Approximate values from a learned model for materials that may not exist (not first-principles results):

## film of cubic HfN(100) on orthorhombic SrSnO₃(001)
ML-r2SCAN+rVV10 with HSE06 band edges results
remark: this method failed a lab check
barrier height ΦBn: -0.19 eV

## film of fcc Al(100) on monoclinic HfZrO₄(001) [ferroelectric hafnia (100)]
ML-r2SCAN+rVV10 with HSE06 band edges results
remark: this method failed a lab check
barrier height ΦBn: 1.03 eV

## Pm-3m Ni3Ge(110) on C2/c Bi2Se3O10(110)
ML-r2SCAN+rVV10 with HSE06 band edges results
remark: this method failed a lab check
barrier height ΦBn: 1.55 eV

## film of trigonal NiTe₂(0001) on orthorhombic BaZnF₄(010)
ML-r2SCAN+rVV10 with HSE06 band edges results
remark: this method failed a lab check
barrier height ΦBn: 2.85 eV

## film of cubic TmAu(110) on trigonal Si₃N₄(101̄0)
ML-r2SCAN+rVV10 with HSE06 band edges results
remark: this method failed a lab check; 4f levels left out
barrier height ΦBn: 3.61 eV

## film of cubic YSb(100) on cubic CdTe(110)
ML-r2SCAN+rVV10 with HSE06 band edges results
remark: this method failed a lab check
barrier height ΦBn: 0.34 eV

## film of cubic Ir(110) on tetragonal BaB₂O₄(112)
ML-r2SCAN+rVV10 with HSE06 band edges results
remark: this method failed a lab check
barrier height ΦBn: 3.08 eV

## film of hexagonal Mg(0001) on trigonal SiO₂(011̄1)
ML-r2SCAN+rVV10 with HSE06 band edges results
remark: this method failed a lab check
barrier height ΦBn: 2.54 eV